amorphous Ge19Ga17Se64; ML-r2SCAN (remark: a learned potential made the glass); static dielectric constant: 10
RbHoO₂ (P6₃/mmc); ML-r2SCAN; shear modulus: 53 GPa
Ca(001) on LiNbO3(11−20) (lithium niobate structure); ML-r²SCAN+rVV10 (remark: this method failed a lab check); work of separation: 1.8 J/m²
TiPdGe/AlGaN₂(10-10); ML-r²SCAN with HSE06 band edges (remark: this method failed a lab check); electron barrier: 1.5 eV
Ba₀.₅Sr₀.₅TiO₃/Ba₀.₅Sr₀.₅HfO₃ heterojunction on SrHf₀.₇₅Ti₀.₂₅O₃(001); an ML model of a dielectric-dependent hybrid + spin-orbit coupling (remark: this method failed a lab check); electron barrier from the first layer into the second: 2.0 eV
CuNiCoSe₄ (Imma); ML-r2SCAN; resistivity at 300 K: 65 μΩ cm
Mg5Ti3Cu10Se4S12 (Cm); ML-r2SCAN; predicted band gap: 1.2 eV
amorphous Zr0.7Ge0.3O2 on GaN; ML-r²SCAN with hybrid band edges (remark: a learned potential made the glass; this method failed a lab check); electron barrier: 1.6 eV
HfP2S8 (C2/m); ML-HSE06; predicted band gap: 2.2 eV
CsAsTe₂ (Pm); ML-r²SCAN+rVV10; electron effective mass: 0.4 m_e
Na₂FeF₅ (C2/c); ML-r²SCAN+U and HSE06; static dielectric constant: 7
SnGeTeS (R3m); ML-HSE06, on the structure from r²SCAN+rVV10; electronic permittivity in HSE06: 17
Ni (Fm-3m), dilute Mn solute; ML-r2SCAN; heat of solution from its element: -0.4 eV
ZnAl2GeN4 (I-42m), Al on Ge's site; ML-DD-RSH-CAM (remark: further charges may be stable); transition level above valence band (0/-1): 1.1 eV
amorphous Zr33As28Se27Ga12 oxide; ML-r²SCAN+rVV10 (remark: a learned potential made the glass); formation energy: -2.2 eV/atom
Ta₃Mo (Cmmm); ML-r2SCAN; shear modulus: 66 GPa
Au₂MoO₄(CO₂) (I-4c2); ML-r²SCAN+rVV10; hole mass: 2.1 m_e
β-(In₀.₁₂₅Ga₀.₈₇₅)₂O₃/β-Al₀.₇₅In₀.₅Ga₀.₇₅O₃ heterojunction on β-In₀.₅Ga₁.₅O₃(010); an ML model of a dielectric-dependent hybrid + spin-orbit coupling (remark: this method failed a lab check); hole barrier from the first layer into the second: 0.0 eV
NiCoO3 (P-1); ML-HSE06; electronic permittivity: 9
NbV₄Ga (Cmmm); ML-r2SCAN; plasma frequency: 2.8 eV
InGa₂Ge₃ (P3m1); ML-r2SCAN; predicted band gap: 0.0 eV
BaSrNbRhO₆ (P1); ML-HSE06; predicted band gap: 2.7 eV
HfRh/diamond(110); ML-r2SCAN; interface energy: 3.3 J/m²
non-crystalline As₂₄Si₃₃Te₄₃; ML-r²SCAN with HSE06's shift (remark: a learned potential made the glass; this method failed a lab check); predicted Tauc gap: 1.0 eV
Sr₅Ge₃/O-terminated diamond(110); ML-r²SCAN with HSE06 band edges (remark: this method failed a lab check); electron barrier: 2.9 eV
HgZn₂SiTeSe₃ (Cm), (010) surface; an ML model of the study of adsorption in HSE06+D4 (starting from r²SCAN+rVV10's structures); adsorption energy of CO by HSE06+D4: -0.5 eV
Ba₂Tl₇InSe₁₆ (R-3m); ML-r2SCAN; shear modulus: 12 GPa
BiSbAs (C2/m); ML-r²SCAN+rVV10; predicted band gap: 0.0 eV
CsNbGe₃BAsO₁₀ (P-1); ML-r²SCAN+rVV10; predicted band gap: 2.9 eV
β-Al₀.₅In₀.₂₅Ga₁.₂₅O₃/β-AlIn₀.₂₅Ga₀.₇₅O₃ heterojunction on β-Al₀.₇₅Ga₁.₂₅O₃(010); an ML model of a dielectric-dependent hybrid + spin-orbit coupling (remark: this method failed a lab check); electron barrier from the first layer into the second: 0.4 eV
barium triselenide (P-42₁m), (100) surface; ML-r²SCAN+rVV10; ionization potential: 5.4 eV
Ba₂Mn₂Ga₂AgO₁₀ (P-3m1); ML-r²SCAN+U (remark: without LO-TO splitting); highest zone-center phonon: 769 cm-1